{"formula": "(0 0 1) PbHg₃S₄ surface", "sg": "I-42m", "case": "from the bulk band edges", "xc": "ML-HSE", "ionization energy [eV]": 5.5}
{"formula": "Al₀.₅Pr₀.₅O₀.₃₃N₀.₇₈ on GaN", "xc": "ML-r2SCAN with hybrid band edges", "remark": "a learned potential made the glass; this method failed a lab check; 4f levels left out", "conduction band discontinuity (Al₀.₅Pr₀.₅O₀.₃₃N₀.₇₈ minus GaN) [eV]": 0.7}
{"formula": "C19H18O", "sg": "C2", "xc": "ML-r2SCAN+rVV10", "valence-band hole effective mass [m0]": 9}
{"formula": "CrRuIr2", "sg": "Pmm2", "xc": "ML-r²SCAN", "plasma frequency [eV]": 5.4}
{"formula": "LaInO₃/LaSc₀.₇₅In₀.₂₅O₃ heterostructure on SmScO₃(001)", "xc": "an ML model of a dielectric-dependent hybrid with spin–orbit coupling", "remark": "this method failed a lab check", "valence band offset ΔEv (positive if lower in LaSc₀.₇₅In₀.₂₅O₃) [eV]": 0.2}
{"formula": "amorphous Ge15Ga6Si61Se18", "xc": "ML-r2SCAN with HSE06's shift", "remark": "a learned potential made the glass; this method failed a lab check", "estimated Tauc gap energy ET [eV]": 1.2}
{"formula": "KTaO3/PbSnO3 on SrTiO3(001)", "xc": "an ML model of a dielectric-dependent hybrid with spin–orbit coupling", "remark": "this method failed a lab check", "valence band offset ΔEv (positive if lower in PbSnO₃) [eV]": -0.7}
{"formula": "(3 1 -1) Li₃BC₂ surface", "sg": "C2/m", "xc": "ML-r²SCAN", "γ_surf [J m-2]": 0.5}
{"formula": "SrIn₂SnO₆", "sg": "R-3", "xc": "ML-HSE", "ε_inf": 3.4}
{"formula": "Sn₁₂H₉F₃N₂Mg", "sg": "P-1", "xc": "ML-r2SCAN+rVV10", "valence-band hole effective mass [m0]": 0.8}
{"formula": "Sn4Ni3Mg16", "sg": "P4/mmm", "xc": "ML-r²SCAN", "plasma frequency [eV]": 3.7}
{"formula": "(1 1 4) V₂O₅ surface", "sg": "I-4", "xc": "ML-r2SCAN+U+rVV10", "ionization energy [eV]": 8.5}
{"formula": "(2 2 1) Sc₃ReN₄ surface", "sg": "Pm-3m", "xc": "ML-RPBE", "RPBE-calculated oxygen adsorption energy ΔE_O* [eV]": -1.4}
{"formula": "R-3m NaInSe₂ (10-14) on an I-4 BAsO₄ (100) substrate", "xc": "ML-r2SCAN+rVV10 with HSE06 band edges", "valence band offset ΔEv (positive if lower in BAsO₄) [eV]": 5.6}
{"formula": "a-Zn₀.₅₄Zr₀.₄₆O₁.₄₆", "xc": "ML-r2SCAN+rVV10", "remark": "a learned potential made the glass", "formation energy per atom (E_form) [eV/atom]": -2.7}
{"formula": "a-SiAlScOxNy (Si:Al:Sc = 60:20:20, O:N = 70:30)", "xc": "an ML model of a learned potential", "mass per unit volume [g/cm³]": 2.9}
{"formula": "(10-13) SrVAsO₆ surface", "sg": "P-31c", "xc": "ML-r²SCAN", "ionization energy [eV]": 6.9}
{"formula": "a-As₀.₁Sb₀.₅₃Se₀.₁₁S₀.₂₆", "xc": "ML-r2SCAN with HSE06's shift", "remark": "a learned potential made the glass; this method failed a lab check", "estimated Tauc gap energy ET [eV]": 0.6}
{"formula": "CaSi₁₀N₁₄", "sg": "P3m1", "xc": "ML-r²SCAN", "electronic contribution to the dielectric constant from r2SCAN": 4.2}
{"formula": "Al", "sg": "P6₃/mmc", "case": "dilute P impurity", "xc": "ML-r²SCAN", "solution energy relative to the elemental solute [eV]": 0.7}
{"formula": "(01-12) HgNi₂O₃ surface", "sg": "R-3m", "case": "from the bulk band edges", "xc": "ML-HSE", "ionization energy [eV]": 5.9}
{"formula": "(1 1 1) Ni₄O₃ surface", "sg": "Pm-3m", "xc": "ML-r²SCAN", "WF [eV]": 5.0}
{"formula": "Sc₅Ga₉Bi₆O₃₀", "sg": "P-1", "xc": "ML-HSE", "remark": "without LO-TO splitting", "highest optical phonon frequency at Γ [1/cm]": 781}
{"formula": "Cr3ZnC", "sg": "Pnma", "xc": "ML-r²SCAN", "G [GPa]": 99}
{"formula": "interface between TiRu and BP (110)", "xc": "ML-r²SCAN", "interface energy [J m-2]": 1.6}
{"formula": "Cu₃Ag₂₇Pb₃Au₅", "sg": "Pmmn", "xc": "ML-r²SCAN", "estimated band gap Eg [eV]": 0.0}
{"formula": "CdPdP₄O₁₂", "sg": "P-31m", "case": "neutral oxygen vacancy defect (VO), under oxygen-rich conditions", "xc": "ML-r²SCAN", "E_form [eV]": 3.9}
{"formula": "a-Al₀.₃₈Mg₀.₂₉Hf₀.₂₈Lu₀.₀₅O₁.₄₉₅", "xc": "ML-r2SCAN+rVV10", "remark": "a learned potential made the glass", "formation energy per atom (E_form) [eV/atom]": -3.4}
{"formula": "GdB₂C", "sg": "Pbam", "case": "neutral boron vacancy defect (VB), under boron-rich conditions", "xc": "ML-r²SCAN", "E_form [eV]": 2.3}
{"formula": "I4/m Ga₂Te₅ (101)/I4₁/amd BaCu₂O₂ (001)", "xc": "ML-r2SCAN+rVV10", "remark": "this method failed a lab check", "work of separation (WoS) [J m-2]": 0.9}
{"formula": "Pd4Ag7Zn", "sg": "P-1", "xc": "ML-r2SCAN+rVV10", "G [GPa]": 41}
{"formula": "Li₂Ni₂₃O₂₄", "sg": "R-3m", "xc": "ML-r2SCAN+U", "E_f [eV/atom]": -1.3}